Values estimated by a neural network for known or invented materials (not first-principles results).

Within ML-HSE, ScZnAsO (R-3m, no. 166) is found to have an estimated band gap of 1.10 eV.

Within ML-r²SCAN+D3, melt-quenched amorphous Se-S-Sb (41 at.% S and 10 at.% Sb, balance Se) (remark: a learned potential made the glass) is found to have a formation energy per atom of 0.05 eV per atom.

Within ML-r²SCAN, MgRhCuAg (F-43m, no. 216) is found to have a formation energy per atom of -0.13 eV per atom.

Within ML-r²SCAN, Pb$_{2}$CeFeO$_{6}$ (R3, no. 146) is found to have a shear modulus of elasticity of 38.5 GPa.

Within ML-r²SCAN, the (1-10) surface of Ba3Ca2O5 (P1) is found to have an E$_{surf}$ of 0.58 J/m2.

single-layer phosphorene contacted by copper(111) was studied in ML-r²SCAN+rVV10 with HSE06 band edges (remark: this method failed a lab check), where its n-type barrier height equals 0.46 eV.

YIr2 on GaP(110) was studied in ML-r²SCAN, where its interfacial energy γ equals 0.38 J/m2.

amorphous La70Al21Zr9 oxide was studied in ML-r²SCAN+rVV10 (remark: a learned potential made the glass), where its gravimetric density equals 5.71 g/cc.

The (110) facet of Y$_{3}$NaSn (Cmmm, no. 65) was studied in ML-r²SCAN, where its E$_{surf}$ equals 0.77 J/m2.

GdMgAlSnN4 (I-4) was studied in ML-HSE, where its estimated band gap equals 3.01 eV.

the lead titanate–sodium niobate heterointerface on CaZr$_{0.75}$Ti$_{0.25}$O$_{3}$(001) was studied in an ML model of a dielectric-dependent hybrid with spin–orbit coupling (remark: this method failed a lab check), where its VBO (first layer relative to the second layer) equals 1.10 eV.

Within ML-HSE, CuNbMo$_{2}$S$_{6}$ (Pnma, no. 62) is found to have an estimated band gap of 1.03 eV.

Within ML-r²SCAN+rVV10, melt-quenched amorphous tin indium germanium oxide (Sn$_{0.43}$In$_{0.33}$Ge$_{0.24}$O$_{1.835}$) (remark: a learned potential made the glass) is found to have a Young's modulus of 108 GPa.

Within ML-BEEF-vdW, on RPBE's structures, the (211) facet of CsBa$_{4}$Si$_{5}$ (Im-3m, no. 229) is found to have an adsorption energy ΔE_H calculated with the BEEF-vdW functional of -0.48 eV.

Within ML-HSE, rhombohedral In3TbF6 (R3) is found to have an electronic part of the relative permittivity (ε$_{el}$) of 3.46.

Within ML-r²SCAN, the (021) surface of Mn2CrTe3 (Ibam) is found to have an ionization energy of 5.19 eV.

Ba2Mg16Ag (R3m) was studied in ML-r²SCAN, where its free-carrier plasma frequency equals 3.07 eV.

melt-quenched amorphous tantalum bismuth lanthanum oxide (Ta$_{0.4}$Bi$_{0.37}$La$_{0.23}$O$_{1.9}$) was studied in ML-r²SCAN+rVV10 (remark: a learned potential made the glass), where its Young's modulus equals 67 GPa.

Within ML-r²SCAN, KBiBeF6 (P21/m) is found to have a hole effective mass m$_{p}$* of 4.8 m_0.

Ca on GaN(0001) was studied in ML-r²SCAN, where its interfacial energy γ equals -0.08 J/m2.

Within ML-r²SCAN, crystalline Hf3PbC4 on amorphous ZrO2 with 7 O/nm² between them (remark: a learned potential made the glass) is found to have an unrelaxed W$_{sep}$ of 3.08 J/m2.

Zinc-site magnesium in zinc selenide (P3$_{2}$21, no. 154) was studied in an ML model of the study of a defect (r²SCAN+rVV10, against HSE06's band edges, with one trapped carrier's self-interaction removed) (remark: further charges may be stable), where its E$_{f}$(defect) at E$_{F}$ = (E$_{V}$ + E$_{C}$)/2 for the most favorable chemical potentials equals 0.17 eV.

Within ML-r²SCAN+rVV10, the (101) facet of BiSc$_{3}$O$_{6}$ (P2$_{1}$, no. 4) is found to have an E$_{surf}$ of 1.12 J/m2.

Within ML-r²SCAN, the (40-1) facet of Y$_{5}$HfAs$_{6}$ (C2/m, no. 12) is found to have an E$_{surf}$ of 0.87 J/m2.

Within ML-GW (G0W0 from HSE06), LaBiOSe$_{2}$ (P2$_{1}$/m, no. 11) is found to have an estimated band gap of 1.84 eV.

cubic lithium sulfide (110)/tetragonal barium tungstate (101) was studied in ML-r²SCAN+rVV10 with HSE06 band edges, where its VBO (film relative to the substrate) equals 2.55 eV.

Within ML-r²SCAN+rVV10, the (100) facet of Pt$_{31}$WS$_{32}$ (Imm2, no. 44) is found to have an ionization energy of 5.57 eV.

Within ML-r²SCAN+U, Na2Mn(TeO4)2·6H2O (P21/c) is found to have a shear modulus of elasticity of 19.1 GPa.

The (110) facet of Cu$_{3}$NbTe$_{2}$S$_{2}$ (Cmm2, no. 35) was studied in ML-r²SCAN+rVV10, where its ionization energy equals 4.63 eV.

Within ML-HSE06 with spin–orbit coupling, the aluminum antimonide–InAsP (P content 31.25%) heterointerface on InP$_{0.875}$Sb$_{0.125}$(001) (remark: this method failed a lab check) is found to have a CBO (second layer relative to the first layer) of -1.05 eV.

Within ML-r²SCAN+rVV10, YTe$_{2}$ (Immm, no. 71) is found to have an estimated band gap of 0.00 eV.

Within ML-r²SCAN+rVV10 with HSE06 band edges, F-43m InP(110) on P-3m1 BaMg2P2(0001) is found to have a VBO (film relative to the substrate) of 0.21 eV.